Calculated results with some random noise added

At the approximate HSE06 level, a native oxygen interstitial paired with a native oxygen interstitial in o-HfO2 (Pca2_1) shows an E_b for neutral defects (positive means attraction) of -0.1 eV.